Estimates for ideal, clean interfaces

Q: What does surrogate r²SCAN+rVV10 give for Fm-3m RbBr(100) on R-3m Ba3V2O8(0001)?
A: The work of separation (WoS) is 0.42 J/m².

Task: estimate the surrogate r²SCAN+rVV10 result for P63/mmc Nb2AlC(0001) on Pnma SrCaSn(100) (remark: this method failed a lab check: work of separation).
Answer: work of separation (WoS) 1.64 J/m²

Q: What does surrogate r²SCAN+rVV10 give for the ThRh₃(100)/SrTe(100) interface (remark: this method failed a lab check: work of separation)?
A: The work of separation (WoS) is 1.75 J/m².

Q: What does surrogate r²SCAN+rVV10 give for Ag(001) in contact with Si₂N₂O(110) (sinoite structure) (remark: this method failed its lab check)?
A: The interfacial cleavage energy is 1.18 J/m².

Q: What does surrogate r²SCAN+rVV10 give for the CoAl₂O₄(100)/BaSrTi₂O₆(110) [perovskite (100)] interface?
A: The work of separation (WoS) is 2.22 J/m².

Q: What does surrogate r²SCAN+rVV10 give for the V₃Sn(110)/Ni₃Si(110) interface?
A: The work of separation (WoS) is 6.24 J/m².

Task: estimate the surrogate r²SCAN+rVV10 result for the Pd₂B(101)/Mg(0001) interface.
Answer: work of separation (WoS) 2.69 J/m²

Q: What does surrogate r²SCAN+rVV10 give for the TiC(100)/Cu₂CdSnTe₄(001) interface (remark: this method failed a lab check: work of separation)?
A: The work of separation (WoS) is 1.08 J/m².